# A fitted model's guesses for materials that may not exist (not simulated directly)

Ag2Al2Te3S (space group C2), Nb on Al's site, in the growth that favours it most
functional: ML-r2SCAN+rVV10 with HSE06 band edges
remark: further charges may be stable
ΔE<sub>f</sub>(q = +2) with the Fermi energy at the VBM: 1.05 eV

CeGa<sub>3</sub> (space group P6<sub>3</sub>/mmc, hexagonal)
functional: ML-r²SCAN
bandwidth of hyperbolic dispersion: 0.000 eV

ScF<sub>3</sub> (space group Pnma, orthorhombic)
functional: ML-r²SCAN
Debye temperature Θ<sub>D</sub> based on the mean phonon frequency ⟨ω⟩: 569 K

PtIrGa<sub>4</sub> (space group I4<sub>1</sub>/amd, tetragonal)
functional: ML-r²SCAN
reflectivity for light of wavelength 450 nm: 44.0 %

La<sub>2</sub>Y<sub>6</sub>RhAu (space group P1, triclinic)
functional: ML-r²SCAN
incompressibility K: 43 GPa

LaRh4Ga4 (space group P42/n)
functional: ML-r²SCAN
minimum unscreened ħω_p over polarizations: 2.53 eV

LiYZr2N4 (space group Cmcm)
functional: ML-r²SCAN
energy separation to the next conduction band: 0.51 eV

Nb<sub>2</sub>V<sub>2</sub>FeCuO<sub>12</sub> (space group P2<sub>1</sub>/m, monoclinic)
functional: ML-r2SCAN+U shifted to the HSE06 gap
birefringence Δn at 589 nm: 0.48

Sc8In4SbAu3 (space group P-3m1)
functional: ML-r²SCAN
luminous transmittance of a 10 nm thick film: 27.5 %

Ra<sub>2</sub>LuSbO<sub>6</sub> (space group Fm-3m, cubic)
functional: ML-r²SCAN
atomization energy per atom with SOC: 5.51 eV per atom

Rb3Ac3PuO8 (space group R-3m)
functional: ML-r2SCAN shifted to the HSE06 gap
long-wavelength refractive index: 1.78

Y6GaGe2Pt9 (space group P3m1)
functional: ML-r²SCAN
volume-normalized absorption cross section of a small nanosphere in water (400–700 nm): 17.2 μm²/μm³

La<sub>4</sub>N<sub>2</sub>S<sub>2</sub>Se (space group C2/m, monoclinic)
functional: ML-r2SCAN+rVV10 shifted to the HSE06 gap
long-wavelength refractive index: 2.49

TbOCl (space group R-3m, rhombohedral)
functional: ML-r2SCAN+rVV10 and HSE06
index of refraction: 1.85

LuOs<sub>2</sub>B<sub>2</sub> (space group Fddd, orthorhombic)
functional: ML-r²SCAN
universal anisotropy: 1.30

LaSc<sub>2</sub> (space group P6/mmm, hexagonal)
functional: ML-r²SCAN
reflectivity for light of wavelength 450 nm: 63.4 %